Output of a DFT surrogate.

1. Ta(110) on AlPO4(10−12) (berlinite structure): ML-r2SCAN+rVV10 with HSE06 band edges electron Schottky barrier 2.82 eV